{"compound": "Im-3m Nb(110)/I-42d ZnSnSb2(110) contact", "method": "ML-r2SCAN+rVV10 with HSE06 band edges", "remark": "this method failed a lab check", "electron injection barrier [eV]": 0.19}
{"compound": "R-3m Ti5Al2C3(0001)/Fd-3m Ge(111) contact", "method": "ML-r2SCAN+rVV10 with HSE06 band edges", "remark": "this method failed a lab check", "electron injection barrier [eV]": 0.59}
{"compound": "Pnma ZrGe(001)/Pm-3m BaSnO3(100) contact", "method": "ML-r2SCAN+rVV10 with HSE06 band edges", "remark": "this method failed a lab check", "electron injection barrier [eV]": -0.57}
{"compound": "P63/mmc La(0001)/I41/a CaMoO4(112) contact", "method": "ML-r2SCAN+rVV10 with HSE06 band edges", "remark": "this method failed a lab check", "electron injection barrier [eV]": 0.35}
{"compound": "P63/mmc Ta2AlC(0001)/P4mm BaTiO3(110) contact", "method": "ML-r2SCAN+rVV10 with HSE06 band edges", "remark": "this method failed a lab check", "electron injection barrier [eV]": 0.02}
{"compound": "Cmcm TiSi2(001)/I-42m Ag2BaGeS4(100) contact", "method": "ML-r2SCAN+rVV10 with HSE06 band edges", "remark": "this method failed a lab check", "electron injection barrier [eV]": 1.00}
{"compound": "Pnma NiGe(011)/Pnma YCuS2(100) contact", "method": "ML-r2SCAN+rVV10 with HSE06 band edges", "remark": "this method failed a lab check", "electron injection barrier [eV]": 0.97}
{"compound": "Im-3m Ta(110)/Pm-3m CsAu(110) contact", "method": "ML-r2SCAN+rVV10 with HSE06 band edges", "remark": "this method failed a lab check", "electron injection barrier [eV]": -0.14}
{"compound": "P63/mmc Os(10-11)/C2/m Lu2Si2O7(110) contact", "method": "ML-r2SCAN+rVV10 with HSE06 band edges", "remark": "this method failed a lab check", "electron injection barrier [eV]": 2.50}
{"compound": "Fm-3m Ag(111) on Pnna GeAsSe(001), fit 2", "method": "ML-r2SCAN+rVV10 with HSE06 band edges", "remark": "this method failed a lab check", "electron injection barrier [eV]": 0.61}
{"compound": "P63/mmc V2GaC(0001)/F-43m GaP(111)B contact", "method": "ML-r2SCAN+rVV10 with HSE06 band edges", "remark": "this method failed a lab check", "electron injection barrier [eV]": 1.29}
{"compound": "Cmcm Pd3Te2(021)/R-3m RbHoSe2(10-14) contact, lattice match 2", "method": "ML-r2SCAN+rVV10 with HSE06 band edges", "remark": "this method failed a lab check; 4f levels left out", "electron injection barrier [eV]": 1.46}